Crystal & Space group & System & Method & Remark & Result \\
\hline
Sr$_3$B$_4$H$_{12}$O$_3$ & Cmc2$_1$ & vacancy-mediated Sr self-diffusion, ion charge: 2, path: the easiest & ML-HSE06 on a learned potential's paths & - & activation barrier for hopping 1.43 eV \\
amorphous Hf47Si33La20 oxynitride with 29% N & - & - & ML-r2SCAN+rVV10 & a learned potential made the glass & energy of formation from the elements -2.89 eV/atom \\
SrHfO3/BaSnO3 on CaSnO3(001) & - & - & an ML model of a dielectric-dependent hybrid with spin–orbit coupling & this method failed a lab check & valence band lineup (first layer measured from the second layer) 0.29 eV \\
SiGe(110) covered by SrN$_6$(001) & - & - & ML-r2SCAN+rVV10 & this method failed a lab check & ideal work of separation 0.84 J/m^2 \\